Within ML-r2SCAN+rVV10, amorphous Ge38Ta44Pb9S9 (remark: a learned potential made the glass) is found to have a formation energy per atom of -0.1 eV atom⁻¹. Within ML-r2SCAN+rVV10, a-(In2O3)0.439(ZnO)0.302(SiO2)0.259 (remark: a learned potential made the glass) is found to have a formation energy per atom of -2.0 eV atom⁻¹. Within ML-r2SCAN+rVV10, a-(WO3)0.734(Ga2O3)0.139(P2O5)0.127 (remark: a learned potential made the glass) is found to have a formation energy per atom of -2.2 eV atom⁻¹. a-Ga30Zn4Se44S22 was studied in ML-r2SCAN+rVV10 (remark: a learned potential made the glass), where its formation energy per atom equals -0.5 eV atom⁻¹. Within ML-r2SCAN+rVV10, a-(HfO2)0.773(Ta2O5)0.136(BaO)0.091 (remark: a learned potential made the glass) is found to have a formation energy per atom of -3.5 eV atom⁻¹. Within ML-r2SCAN+rVV10, a-Ga38C62 (ρ = 2.772 g/cm³) (remark: a learned potential made the glass) is found to have a formation energy per atom of 0.4 eV atom⁻¹. a-(SiO2)0.701(Al2O3)0.149(B2O3)0.117(P2O5)0.032 was studied in ML-r2SCAN+rVV10 (remark: a learned potential made the glass), where its formation energy per atom equals -2.9 eV atom⁻¹. a-(ZrO2)0.621(La2O3)0.149(HfO2)0.23 was studied in ML-r2SCAN+rVV10 (remark: a learned potential made the glass), where its formation energy per atom equals -3.7 eV atom⁻¹. a-Fe50Hf7B43 was studied in ML-r²SCAN (remark: a learned potential made the glass), where its formation energy per atom equals -0.1 eV atom⁻¹. a-Si0.6Zn0.4O0.423N0.785 was studied in ML-r2SCAN+rVV10 (remark: a learned potential made the glass), where its formation energy per atom equals -1.4 eV atom⁻¹. amorphous Sb23As24Ge6Te47 was studied in ML-r2SCAN+rVV10 (remark: a learned potential made the glass), where its formation energy per atom equals 0.1 eV atom⁻¹. Within ML-r2SCAN+rVV10, a-Ge16As46Se38 (remark: a learned potential made the glass) is found to have a formation energy per atom of 0.0 eV atom⁻¹. Within ML-r2SCAN+rVV10, a-(HfO2)0.877(Ta2O5)0.048(MgO)0.053(Al2O3)0.021 (remark: a learned potential made the glass) is found to have a formation energy per atom of -3.6 eV atom⁻¹. a-As95H5 (ρ = 2.425 g/cm³) was studied in ML-r2SCAN+rVV10 (remark: a learned potential made the glass), where its formation energy per atom equals 0.3 eV atom⁻¹. Within ML-r2SCAN+rVV10, amorphous Si79Al10Y6B5 oxide (remark: a learned potential made the glass) is found to have a formation energy per atom of -3.0 eV atom⁻¹. a-Ge20Se47S33 was studied in ML-r2SCAN+rVV10 (remark: a learned potential made the glass), where its formation energy per atom equals -0.1 eV atom⁻¹. a-(Lu2O3)0.429(SiO2)0.571 was studied in ML-r2SCAN+rVV10 (remark: a learned potential made the glass), where its formation energy per atom equals -3.4 eV atom⁻¹. amorphous In64Ga26Sn10 oxide was studied in ML-r2SCAN+rVV10 (remark: a learned potential made the glass), where its formation energy per atom equals -1.8 eV atom⁻¹. Within ML-r2SCAN+rVV10, a-(ZnO)0.65(MgO)0.35 (remark: a learned potential made the glass) is found to have a formation energy per atom of -2.0 eV atom⁻¹. Within ML-r2SCAN+rVV10, amorphous Zr34N30Fe18C18 at 2.808 g/cm³ (remark: a learned potential made the glass) is found to have a formation energy per atom of -0.7 eV atom⁻¹. Within ML-r2SCAN+rVV10, a-Ge35As39Se26 (remark: a learned potential made the glass) is found to have a formation energy per atom of 0.0 eV atom⁻¹. amorphous Si49Zr22Al19B10 oxynitride with 45% N was studied in ML-r2SCAN+rVV10 (remark: a learned potential made the glass), where its formation energy per atom equals -2.2 eV atom⁻¹. Within ML-r²SCAN, amorphous Ni54Al33Si13 (remark: a learned potential made the glass) is found to have a formation energy per atom of -0.5 eV atom⁻¹. Within ML-r2SCAN+rVV10, a-La39P27H34 (ρ = 2.407 g/cm³) (remark: a learned potential made the glass) is found to have a formation energy per atom of -1.0 eV atom⁻¹.